Estimated by a model fitted to DFT

compound	functional	remark	work of interfacial separation [J/m2]
CoPt(100) on Cu3VS4(110)	surrogate r²SCAN+rVV10	this method failed a lab check: work of separation	2.15
V(110) on Gd3NbO7(010)	surrogate r²SCAN+rVV10	this method failed a lab check: work of separation	1.63
Fd-3m MgCu2(100) on Fd-3m Ge(111)	surrogate r²SCAN+rVV10	this method failed a lab check: work of separation	2.14
Cmcm FeAl6(100) on I4/mmm In(110)	surrogate r²SCAN+rVV10	-	1.25
CuInS2(103) on CaCl2(100)	surrogate r²SCAN+rVV10	-	0.73
Pnma Ni3B(001) on P63/mmc Zr(10-10)	surrogate r²SCAN+rVV10	-	5.7
Ca(100) on Ru(10-10)	surrogate r²SCAN+rVV10	-	2.63
Nb3Au(100) on ZnSnAs2(100)	surrogate r²SCAN+rVV10	this method failed a lab check: work of separation	3.11
GdScO3(001) on LaCrO3(001)	surrogate r²SCAN+rVV10	-	3.29
CdP2(100) on MgIn2S4(100)	surrogate r²SCAN+rVV10	-	0.75
Mo3B2(110) on CoSi2(110)	surrogate r²SCAN+rVV10	-	4.98
NiAl(110) on SrF2(111)	surrogate r²SCAN+rVV10	this method failed a lab check: work of separation	0.48
ZnSb(010) on InOF(101)	surrogate r²SCAN+rVV10	-	1.06
I4/mmm Ba2PbO4(110) on P-3m1 MgI2(0001)	surrogate r²SCAN+rVV10	-	0.26
PtIn2(110) on HfB2(10-11)	surrogate r²SCAN+rVV10	-	2.43
P42/mnm V8N(100) on I4/mcm CoSn2(101)	surrogate r²SCAN+rVV10	-	3.57